Surrogate-model predictions

HfO2 [Pca21], W on Hf's site next to interstitial O by estimated HSE06 => binding energy for E_F pinned at mid-gap 1.11 eV
hexagonal GaN, first-neighbour pair formed by one K atom in place of a host Ga atom and the P-on-N substitution by ML-predicted HSE06 => charge-neutral pair binding energy 0.78 eV
SiC [F-43m], migration of interstitial Mn, 3C, charge 0 by ML-estimated r2SCAN => kinetic barrier to long-range diffusion 2.42 eV
Si, Sb interstitial with charge 0, diamond-cubic by surrogate r2SCAN => migration barrier 0.92 eV